Rough figures, taken from calculations and perturbed at random.

This section concerns interstitial F at the Al0.25Ga0.75N/GaN(0001) interface (at a coverage of 2.85 × 10¹⁴ atoms cm⁻²), whose ΔE_seg (GaN bulk → interface) in approximate HSE06 is -0.08 eV.
For a substitutional C impurity at the Si site paired with a substitutional Al impurity at the Si site in β-silicon nitride (P63/m, no. 176), approximate r²SCAN gives the binding energy of the complex ((Al_Si-C_Si)³⁻ formed from Al_Si⁻ + C_Si²⁻, positive means attraction) as about -0.9 eV.
Applied to Bi_Ge or Bi_Si at the Si0.75Ge0.25/Si(110) interface (at a coverage of 0.6 × 10¹⁴ atoms cm⁻²) (remark: the alloy is an ordered stand-in), approximate r²SCAN gives the segregation energy from bulk Si as about -0.10 eV.
Approximate HSE06 puts the migration barrier in all three dimensions for Ta migration by the interstitial mechanism in Y3Al5O12 (Ia-3d, garnet, charge +2, unpaired electrons: 1) (remark: By the program's test, r2SCAN's top is a crossing of two electronic states, and not a smooth saddle) at 2.3 eV.
Note that the approximate HSE06 binding energy of the complex (neutral defects, positive means attraction) for a N monovacancy paired with a substitutional Mg impurity at the B site in c-boron nitride (remark: v_N can rearrange into a lower defect) is about 7.13 eV.
Here the ΔE_seg (GaAs bulk → interface) for substitutional Sb on the As site at the Al0.25Ga0.75As/GaAs(001) interface (at a coverage of 1.56 × 10¹⁴ atoms cm⁻²) is given by approximate r²SCAN as about -0.07 eV.
For reference, the approximate HSE06 binding energy of the complex (neutral defects, positive means attraction) for a S monovacancy paired with a substitutional Re impurity at the W site in tungstenite (tungsten disulfide) (P63/mmc, no. 194) (remark: the donor level of Re_W is probably too deep) is about 1.12 eV.
For the change in electron Schottky barrier height for a-Ti0.50Si0.50/Si contact sample 25 with interstitial In in the film (site 2, neighbors: 2 Ti, 7 Si), the approximate r²SCAN (VASP, relaxed, spin orbit: False) value is about 0.13 eV.
Approximate r²SCAN | vacancy-assisted diffusion of substitutional Ga on Rh sites in fcc rhodium metal | solute–vacancy binding energy Eb (Eb > 0 for attraction) | about 0.0 eV
The approximate r²SCAN value of the max. ETS over solute jumps for vacancy-assisted diffusion of substitutional Nb on Cu sites in fcc copper is 0.69 eV.
For the migration barrier in all three dimensions of Ti migration by the interstitial mechanism in ZnSe (F-43m, zinc-blende, charge +2, unpaired electrons: 2) (remark: The search reached its limit of time before it had tried every likely hop, so a lower path is likelier than usual), approximate r²SCAN yields about 1.51 eV.
If you need the migration barrier in all three dimensions for vacancy-assisted diffusion of substitutional Si on Ga sites in zinc-blende gallium antimonide (q = -2), approximate HSE06 gives about 1.89 eV.
With approximate r²SCAN (Ansatz, on a learned potential's structure, mesh ang: 24), the energy of segregation per defect for a Σ13(134) boundary in iridium with one nitrogen atom in interstice 3, another replacing the host atom at the tight site and fluorine replacing the host atom at the loose site is -0.61 eV.
Here the metastable (3-/4-) level's depth below the conduction band minimum for a substitutional Ga impurity at the Hf site paired with a substitutional Ga impurity at the Hf site in ordered Hf0.5Zr0.5O2 (Pc, no. 7, ordered alloy) (remark: some electrons of Ga_Hf–Ga_Hf(-4) may be the host's own) is given by approximate HSE06 as about 0.7 eV.
